Mg4Cu4Ge3Au18Se (space group #62) was studied in ML-r2SCAN meta-GGA, where its g(EF) equals 0.282 per eV per atom.
ScHf2Au6 (space group #12) was studied in ML-r2SCAN meta-GGA, where its g(EF) equals 0.342 per eV per atom.
Within ML-r2SCAN meta-GGA, La3Pt4Al4 (space group #71) is found to have a g(EF) of 0.499 per eV per atom.
Within ML-r2SCAN meta-GGA, ScCo2Ge2 (space group #129) is found to have a g(EF) of 0.645 per eV per atom.
Within ML-r2SCAN+rVV10, Ca4GeI3 (space group P2/c) is found to have a g(EF) of 0.313 per eV per atom.
Within ML-r2SCAN meta-GGA, Sr2NiP3 (space group #14) is found to have a g(EF) of 0.411 per eV per atom.
TiMo3Mn8 (space group #156) was studied in ML-r2SCAN meta-GGA, where its g(EF) equals 0.685 per eV per atom.
Within ML-r2SCAN meta-GGA, Ta2Co3Ge (space group P63/mmc) is found to have a g(EF) of 0.91 per eV per atom.